compound; functional; remark; result
interface of InGaAs (87.5% In) with InAlAs (81.25% In), coherently strained to (001)-oriented GaAs; ML-HSE06 + spin-orbit coupling; this method failed a lab check; valence band offset ΔEv (positive if lower in In₀.₈₁₂₅Al₀.₁₈₇₅As) 0.12 eV
Zn0.75Mg0.25Se0.25Te0.75/In0.1875Al0.0625Ga0.75P on In0.5625Ga0.4375P(001); ML-HSE06 + spin-orbit coupling; this method failed a lab check; valence band offset ΔEv (positive if lower in In₀.₁₈₇₅Al₀.₀₆₂₅Ga₀.₇₅P) 0.33 eV
crystalline AgNi/a-Al₂O₃ gate stack; ML-r2SCAN; a learned potential made the glass; ideal work of separation with unrelaxed surfaces 0.86 J/m^2
Ti-terminated Ti₂SC(0001) with an Os(0001) overlayer; ML-r2SCAN+rVV10; this method failed a lab check; work of interfacial separation per unit area 5.69 J/m^2